Approximate values from a learned model for real and hypothetical materials (not calculations):

When Be7AlAsTe7 (Pmm2) is calculated with ML-r2SCAN+rVV10, the hole eff. mass is 0.4 m₀.

When SrLaAuTe3 (Pnma, orthorhombic) is calculated with ML-r2SCAN+rVV10, the hole eff. mass is 0.6 m₀.

When LaReO4(CO3) (P21/c) is calculated with ML-r2SCAN+rVV10, the hole eff. mass is 12 m₀.

We ran ML-r2SCAN+rVV10 on Ca3Mg5SbF21 (C2/c, monoclinic) and found that its hole eff. mass is 22 m₀.